compound & symmetry & method & integrated intensity of the strongest infrared absorption band [km/mol] \\
\hline
PdCuNa4I4O14 & C2/c, monoclinic & ML-DFT-r2SCAN & 1946 \\
rubidium strontium oxide Rb2SrO2 & I4/mmm, tetragonal & ML-DFT-r2SCAN & 966 \\
VBe2Mn2Lu3O10 & Pm, monoclinic & ML-r2SCAN+U and HSE06 & 1773 \\
LaSbO4 & I41md & ML-DFT-r2SCAN & 1122 \\
tantalum vanadium oxide TaVO4 & P2/c, monoclinic & ML-r2SCAN+U and HSE06 & 1487 \\
V7Ni4AsO24 & Cm & ML-r2SCAN+U and HSE06 & 6564 \\
Be2Si2Sb3P & C2 & ML-DFT-r2SCAN & 303 \\
barium strontium sulfide BaSr5S6 & C2/m, monoclinic & ML-r2SCAN+rVV10 and r2SCAN & 1043 \\
strontium scandium oxide SrScO4 & C2/m, monoclinic & ML-r2SCAN and HSE06 & 844 \\
KIn3Cr2O14H6 & R-3m, rhombohedral & ML-DFT-r2SCAN & 4145 \\
SrAl2Se4 & Fddd & ML-DFT-r2SCAN & 516 \\
Zn3La2Sr12As3P9 & Fmm2, orthorhombic & ML-r2SCAN+rVV10 and r2SCAN & 1722 \\
AcO2H2I & P21/m, monoclinic & ML-r2SCAN+rVV10 and r2SCAN & 748 \\
Nb4Ti3Rb12I3Br33 & I4mm, tetragonal & ML-r2SCAN+rVV10 and r2SCAN & 868 \\
Cu2NbO7As & I-4, tetragonal & ML-r2SCAN and HSE06 & 2770 \\
Ba2TeO5 & Pnma, orthorhombic & ML-DFT-r2SCAN & 670 \\